Estimates from a network trained on simulations for possibly hypothetical materials

With ML-r2SCAN+rVV10, we obtain for amorphous GeAlSiOx (Ge:Al:Si = 78:12:10) (remark: a learned potential made the glass) a formation energy of -2.0 eV/atom.
Calculations on Ba6P3O (space group Cmc21) with ML-PBEsol yield a bulk modulus of 26 GPa.
Calculations on K2ReBr5Cl (space group No. 107) with ML-r2SCAN+rVV10 yield a hole mass of 1.7 m_e.
Calculations on the P-4m2 Si3Ge(112) [diamond structure (110)]/P2/c ScNbO4(110) heterojunction with ML-r2SCAN+rVV10 with HSE06 band edges yield a valence offset (film less substrate) of 4.1 eV.
With ML-r2SCAN, we obtain for a (021) slab of GaGeTaO6 (space group No. 60) a surface energy of 1.2 J/m2.
With ML-r2SCAN+rVV10 with HSE06 band edges, we obtain for the Pm-3m CsBr(110)/Ia-3 La2O3(110) heterojunction a valence offset (film less substrate) of -0.7 eV.
With ML-r2SCAN, we obtain for Y2BeAlBO8 (space group Cc) a static permittivity of 11.
With ML-HSE06 with spin–orbit coupling, we obtain for the GaAs0.5P0.5/Cd0.0625Mg0.9375S0.9375Te0.0625 interface, pseudomorphic on Al0.375Ga0.625P(001) (remark: this method failed a lab check) a hole barrier from the first layer into the second of 1.5 eV.
With ML-r2SCAN on a learned potential's paths, we obtain for vacancy-mediated O self-diffusion in Ni3CrMo2O12 (space group No. 121) (ion charge: -2, path: the easiest) a migration barrier of 0.9 eV.
With ML-r2SCAN, we obtain for amorphous Co–Fe–Zn–Ge (39 at.% Co, 35 at.% Fe, 9 at.% Zn and 17 at.% Ge) (remark: a learned potential made the glass; the modulus is about 15% above a fully relaxed glass's) a Young's modulus of 133 GPa.
Calculations on Li2LaInS4 (space group No. 13) with ML-r2SCAN yield an energy of formation of -1.6 eV/atom.
Calculations on TiB2 on AlGaSb2(001) with ML-r2SCAN yield an interface energy of 2.2 J/m².